At the ML model of the study of adsorption in HSE06 (starting from r²SCAN's structures) level, an orthorhombic ZrCoBi(010) slab (Pnma) shows a hybrid-DFT (HSE06) adsorption energy for *H of -1.11 eV.
At the ML-r²SCAN+U level, monoclinic Bi16Ni7MoO48 (C2/m) shows a plasma frequency of 0.85 eV.
According to ML-r²SCAN, quasi-harmonic to first order, BeSi (P213) has an average linear CTE at 300 K (r2SCAN) of 12.9 ×10⁻⁶ K⁻¹.
According to ML-r²SCAN with HSE06's shift, a-Se0.59Te0.22Ge0.19 (remark: a learned potential made the glass; this method failed a lab check) has an estimated Tauc gap of 1.27 eV.
According to ML-r2SCAN, monoclinic In7Ga7Se19 (C2) has a clamped-ion permittivity ε∞ computed with the r2SCAN functional of 7.02.
According to ML-r²SCAN+rVV10, a dilute Ti dopant in rhombohedral antimony (Sb) (R-3m) has a solution energy relative to the elemental solute of 0.70 eV.
According to ML-r2SCAN, an orthorhombic HfTa3Tc2(110) slab (Fmm2) has a specific surface energy of 2.89 J/m².
According to ML-r2SCAN, a neutral N vacancy in Sr2WN3 (P-1) (N-rich) has a defect formation energy of 3.26 eV.
At the ML-RPBE level, the (001) surface of Pd2S3 (Pmmn) shows a RPBE-calculated oxygen adsorption energy ΔE_O* of 2.27 eV.
According to ML-r2SCAN, orthorhombic Ca3Cu6Sn5 (Immm) has a resistivity ρ at 300 K of 25.1 μΩ-cm.
At the ML-DD-RSH-CAM level, N on S's site in GeNb2Mo2S8 (P21/c) (remark: further charges may be stable) shows an acceptor ionization energy (-1/0) of 0.09 eV.
According to ML-r2SCAN, a-Sn0.37Si0.28Ge0.19Zn0.16O1.84 (remark: a learned potential made the glass) has a static dielectric constant ε0 of 9.5.
At the ML-r²SCAN+rVV10 level, BL MgAsSe3 (remark: this method failed a lab check) shows a work of separation of 0.242 J/m².
According to ML-r²SCAN+D4, monoclinic Ta2Te3S (Cm) has a heat of formation of -0.62 eV/atom.
According to ML-HSE06, rhombohedral MgV(CO3)2 (R-3) has a high-frequency relative permittivity of 2.93.
According to ML-r²SCAN+rVV10 with HSE06 band edges, a zinc self-interstitial (Zn(i)) in cubic Zn3HgTe4 (P-43m) (in the growth regime where the defect forms most readily) (remark: further charges may be stable) has a defect formation energy with EF halfway between the VBM and CBM of 2.04 eV.
At the ML-r2SCAN level, a rhombohedral BaGe2O2N2(10-110) slab (R-3c) (from the bulk band edges) shows an E_vac − E_VBM of 5.70 eV.
At the ML-r²SCAN+rVV10 level, Rh(100)/single-layer phosphorene shows an unrelaxed separation energy per unit area of 4.76 J/m².
According to ML-r²SCAN+rVV10, melt-quenched amorphous C-H-Si (27 at.% H and 24 at.% Si, balance C, ρ = 2.495 g/cm³) (remark: a learned potential made the glass) has an energy of formation of 0.20 eV/atom.
According to ML-r2SCAN, the neutral tellurium vacancy (V(Te)) in rhombohedral Co4Sn3Ge3Te6 (R-3) (μ_Te at the Te-rich limit) has a defect formation energy of 2.79 eV.
According to ML-r²SCAN+rVV10, BL OI2 (remark: this method failed a lab check) has a work of separation of 0.250 J/m².
At the ML-r2SCAN level, the (0001) surface of RhIr2Pd (R-3m) shows a vacuum work function of 5.04 eV.
According to ML-r2SCAN, orthorhombic LiMgOCl (Pnma) has a heat of formation of -2.38 eV/atom.
According to ML-r²SCAN+rVV10 with HSE06 band edges, K(110) on a TiO2(110) (rutile type) substrate has an n-SBH of 0.31 eV.